ML-r2SCAN predicts that zirconium aluminum silicide (Zr4Al3Si8) in Cmm2 has an elastic stiffness C11 of 254 GPa.

ML-r2SCAN predicts that the Ca-Pu-Zn-Ni compound CaPuZn5Ni6 in C2221 has an elastic stiffness C11 of 185 GPa.

ML-r2SCAN+rVV10 predicts that chromium carbide (Cr2C) in R-3m has an elastic stiffness C11 of 327 GPa.

ML-r2SCAN+U+rVV10 and HSE06 gives VFeSbF6 in P3 an elastic stiffness C11 of 84 GPa.